Surrogate-model predictions

NbB2(0001)/BaSrTi2O6(110) [perovskite (100)] junction
functional: ML-predicted r2SCAN+rVV10
remark: this method failed a lab check: work of separation
work of separation: 2.9 J/m²

Pm-3m HfRu(100) on Ibam Ti6Ge5(010)
functional: ML-predicted r2SCAN+rVV10
work of separation: 4.5 J/m²

I4/mcm Nb5Si3(101) on I-43m Pd16S7(110)
functional: ML-predicted r2SCAN+rVV10
work of separation: 3.9 J/m²

Cu3Au(110)/hexagonal MoTe2(0001) junction
functional: ML-predicted r2SCAN+rVV10
remark: this method failed a lab check: work of separation
work of separation: 1 J/m²